Estimates from a network trained on simulations for materials that may not exist (not simulated directly).

[ML-r²SCAN+rVV10] α-Al(111) deposited on trigonal Mg4Ta2O9(0001) (remark: this method failed a lab check): work of separation = 0.64 J/m²
[ML-r²SCAN+rVV10] trigonal SrMg2Sb2(0001) deposited on orthorhombic Cu3Sn(001) (remark: this method failed a lab check): work of separation = 1.12 J/m²
[ML-r²SCAN+rVV10] Pna21 ZnSiN2(100) on P42/mnm FeGa3(101) (remark: this method failed a lab check): work of separation = 2.28 J/m²
[ML-r²SCAN+rVV10] hcp erbium(10-11) deposited on cubic copper niobium sulfide (110) (remark: this method failed a lab check): work of separation = 2.65 J/m²
[ML-r²SCAN+rVV10] Cmcm ZrSi2(010) on C2/m Al2O3(100) (remark: this method failed a lab check): work of separation = 0.92 J/m²
[ML-r²SCAN+rVV10] F-43m AlP(100) on Pnma Mg2SiO4(100) (remark: this method failed a lab check): work of separation = 1.58 J/m²
[ML-r²SCAN+rVV10] hexagonal gallium nitride (10-10) deposited on trigonal thulium oxysulfide (0001), lattice match 3 (remark: this method failed a lab check): work of separation = 1.43 J/m²
[ML-r²SCAN+rVV10] orthorhombic nickel germanide (101) deposited on cubic indium phosphide (110) (remark: this method failed a lab check): work of separation = 1.66 J/m²